Estimates for ideal, clean interfaces

Task: estimate the ML-predicted r²SCAN+rVV10 result for tetragonal CoPt(101)/tetragonal CaHBr(001) (remark: this method failed a lab check: work of separation).
Answer: interface separation energy 0.32 J/m^2